These calculated values have been blurred a little, so none is exact

compound  symmetry  case  theory  remark  result
4H-SiC  -  complex of a N atom occupying a C site and a N_i interstitial  approximate HSE06  N_i can rearrange into a lower defect  binding energy (positive if they attract) (between neutral defects) 2.26 eV
zinc-blende GaAs  F-43m  Si_As substitutional defect with Mg on the Ga sublattice as its nearest neighbour  approximate HSE06  -  binding energy, neutral complex from neutral partners 0.58 eV